Compound, Symmetry, Method, Remark, Result
"AlLu on an amorphous Al2O3 substrate, with 2 O/nm² at the interface", -, ML-r²SCAN, a learned potential made the glass; this method failed a lab check, effective work function 3.40 eV
Mo3Ga on an amorphous ZrO2 substrate, -, ML-r²SCAN, a learned potential made the glass; this method failed a lab check, effective work function 4.08 eV
AlSb(001)–AuAl2 interface, -, ML-r²SCAN, -, interface energy 0.86 J/m²
Ti18NiGe16, Ibam, ML-r²SCAN, -, plasma frequency 1.76 eV